compound, functional, remark, interfacial work of separation [J m⁻²]
"Fm-3m TiN(100) on Fd-3m Si(100), fit 2", ML-r2SCAN+rVV10, this method failed a lab check, 1.4
cubic silver oxide (110)/tetragonal zinc tin phosphide (110), ML-r2SCAN+rVV10, this method failed a lab check, 1.7
Fm-3m Al(111) on R-3m RbTmS2(0001), ML-r2SCAN+rVV10, this method failed a lab check, 0.3
fcc nickel(110)/monoclinic Hf2Te(001), ML-r2SCAN+rVV10, this method failed a lab check, 2.7